# A fitted model's guesses for materials that may not exist (not first-principles results)

Calculations on Ag3HfSe4 (P-43m, cubic) with ML-r²SCAN+rVV10 yield a shear modulus G of 6.0 GPa. With ML-DFT (r2SCAN), we obtain for CaY2Cu2 (Pmmn) a shear modulus G of 16.5 GPa. Calculations on Mg2Zn2In3Sn3Sb2 (P63/mmc, hexagonal) with ML-DFT (r2SCAN) yield a shear modulus G of 16.9 GPa. Calculations on CaTi2Si2N6 (C2, monoclinic) with ML-DFT (r2SCAN) yield a shear modulus G of 77 GPa. Calculations on Sc4Co8Te2RhSe9 (I4/mmm) with ML-DFT (r2SCAN) yield a shear modulus G of 41.7 GPa. Calculations on Ga2Se5 (Cc) with ML-DFT (r2SCAN) yield a shear modulus G of 11.1 GPa. Calculations on MgBeGe2P4 (I-42m) with ML-r²SCAN+rVV10 yield a shear modulus G of 48.1 GPa. Calculations on MgTeSi4 (I4/mcm, tetragonal) with ML-DFT (r2SCAN) yield a shear modulus G of 33.2 GPa.